Estimates only: a machine-learned model predicted what each named method would give, and no value below is a calculation or measurement. Some random noise has been added.

For a system consisting of Al(001) deposited over Mg impurities at 8.0e14 cm⁻² on Ga2O3(010) (β-gallia structure) (remark: not checked against measurements), the ML-r2SCAN work of separation (relaxed, with the impurity staying on whichever surface gives the lower energy) is about 1.4 J/m².
For Ta-ended CuAl2-type Ta2B(001) covered first with 0.89 ML of Cr and then with Nb(110) (remark: this method has passed no lab check, and failed one on pairs that react), we find the ML-r2SCAN+rVV10 work of separation to be 4.8 J/m2.
The short answer is that the ML-r2SCAN work of separation after relaxation for Ag(111) bonded to C-ended tungsten carbide-type WC(0001) with 5.9 atoms of N per square nanometre in between (remark: not checked against measurements) is 1.5 J/m2.
Our ML-r2SCAN estimate of the bulk-to-interface transfer energy (dopant energy at the best interface site minus that in the semiconductor) for the Sn-on-Ge substitution at the Ge(001) face beneath a layer of amorphous Lu2O3 (remark: an idealized interface; a learned potential made the glass) is 0.05 eV.
The ML-HSE06 interstitial detachment energy (cost of moving the added interstitial far from the cluster, all species neutral) for the defect in Ge made by adding a single Na interstitial to a vacancy decorated with two Bi on adjacent substitutional sites is 0.70 eV.
For Nb(110) in contact with TiAl-ended antiperovskite-type Ti3AlN(111) across an interface containing Ti at an areal density of 8.0 nm^-2 (remark: not checked against measurements), the ML-r2SCAN work of separation after relaxation is 3.2 J/m².
Result for the Co interstitial added to the dopant-decorated vacancy Al3V in Si (remark: all defects neutral), ML-HSE06 level, binding energy of the added interstitial: 2.5 eV.
In this work, the segregation energy (negative when the best interface site is more stable than a site inside the semiconductor) for an interface between Rh2Sn and Si(111) containing the Ge_Si substitutional defect (remark: an idealized interface) at the ML-r2SCAN level is about -0.03 eV.
ML-HSE06 | the first-neighbour pair formed by one Sc atom in place of a host Si atom and the Mo_i defect in silicon | pairing energy (isolated neutral defects minus neutral pair, positive if bound) | 2.4 eV
The ML-r2SCAN+rVV10 data give the interfacial work of separation for the Nb(110)/TiAl-ended Ti3AlC(111) (antiperovskite structure) stack with an amount of Cr equivalent to 0.96 ML between the layers (remark: this method has passed no lab check, and failed one on pairs that react) as about 4.80 J/m².
At the ML-r2SCAN level, the work of separation after relaxation for a layer of Pt(111) on a substrate of baddeleyite-type ZrO2(001) with 5.6e14 atoms/cm² of S sandwiched between them (remark: not checked against measurements) is 0.2 J/m².
